Surrogate-model predictions

| Crystal | Theory | Remark | Work of separation [J/m²] |
|---|---|---|---|
| P63/mmc Zn(10-10) on Pm-3m Ca3SnO(110) | surrogate r2SCAN+rVV10 | this method failed a lab check: work of separation | 1.28 |
| film of cubic YPt3(100) on cubic TmMg(110) | surrogate r2SCAN+rVV10 | - | 4.4 |
| film of rhombohedral antimony(0001) on orthorhombic yttrium monosilicide (010) | surrogate r2SCAN+rVV10 | - | 1.21 |
| film of B2 SmRh(111) on cubic ruthenium aluminide (111) | surrogate r2SCAN+rVV10 | - | 4.28 |
| P6/mmm ThIr5(11-21) on Pnma Cr3C(010) | surrogate r2SCAN+rVV10 | - | 6.04 |
| film of rhombohedral Sb2Te2Se(0001) on tetragonal Cs2HgO2(101) | surrogate r2SCAN+rVV10 | - | 0.21 |
| film of tetragonal scandium vanadate (101) on orthorhombic calcium zirconate (100) | surrogate r2SCAN+rVV10 | - | 1.5 |
| Fm-3m TiC(100) on Ibam SiS2(110) | surrogate r2SCAN+rVV10 | this method failed a lab check: work of separation | 0.3 |
| P6/mmm YCu5(0001) on Cmcm NbB(001) | surrogate r2SCAN+rVV10 | - | 3.6 |
| film of hexagonal hafnium(10-10) on rhombohedral gallium oxide (10-11) | surrogate r2SCAN+rVV10 | this method failed a lab check: work of separation | 3.98 |
| P4/mmm SrNb4O6(001) on I-4 ZnGa2Te4(100) | surrogate r2SCAN+rVV10 | this method failed a lab check: work of separation | 0.88 |
| film of tetragonal NbRu(111) on anti-ThCr2Si2-type Gd2BiO2(101) | surrogate r2SCAN+rVV10 | - | 2.72 |
| film of cubic SrHg(100) on rhombohedral sodium yttrium sulfide (10-14) | surrogate r2SCAN+rVV10 | this method failed a lab check: work of separation | 0.94 |
| Fd-3m NdPt2(111) on C2/c Pd5B2(100) | surrogate r2SCAN+rVV10 | - | 3.32 |
| film of hexagonal zirconium diboride (0001) on rhombohedral nickel titanate (0001) | surrogate r2SCAN+rVV10 | this method failed a lab check: work of separation | 2.97 |
| film of trigonal Ti3O(0001) on cubic lithium sulfide (111) | surrogate r2SCAN+rVV10 | this method failed a lab check: work of separation | 1.02 |